Surrogate-model predictions

molybdite-structured MoO3(100) with an Ir(001) overlayer
functional: ML-estimated r2SCAN+rVV10
remark: this method failed a lab check: a work of adhesion's change between two substrates
work of separation: 1.2 J m⁻²

CuZn(110) on GaPO4(01−12) (berlinite structure)
functional: ML-estimated r2SCAN+rVV10
remark: this method failed a lab check: a work of adhesion's change between two substrates
work of separation: 0.8 J m⁻²

CuI(111)B (F-43m) on a Ca3BN3(110) (P4/mmm) substrate
functional: ML-estimated r2SCAN+rVV10
work of separation: 0.4 J m⁻²

CuScS2(11-20) (P3m1) on a GeO2(100) (P4_2/mnm) substrate
functional: ML-estimated r2SCAN+rVV10
work of separation: 0.5 J m⁻²